Surrogate-model predictions

1. ZB AsGa, As-on-Ga antisite next to substitutional W on the Ga site (AsGa–WGa): surrogate HSE06 hybrid DFT (remark: shallow levels aren't counted) (+2/+1) thermodynamic transition level below the conduction band edge 0.84 eV
2. antiferrodistortive O3SrTi, substitutional Li on the Sr site next to an O-site vacancy (LiSr–VO): ML-estimated HSE06 hybrid DFT (remark: shallow levels aren't counted) (+2/+1) thermodynamic transition level below the conduction band edge 3.01 eV
3. rutile SnO2 in P42/mnm, Al on Sn's site next to As on O's site: estimated HSE06 hybrid DFT (remark: shallow levels aren't counted) (+2/0) thermodynamic transition level below the conduction band edge 0.76 eV
4. InGaZnO4 in P2/m, Be on Ga's site next to Ti on Zn's site, an ordered alloy: ML-predicted HSE06 hybrid DFT (remark: shallow levels aren't counted) (+2/+1) thermodynamic transition level below the conduction band edge 2.92 eV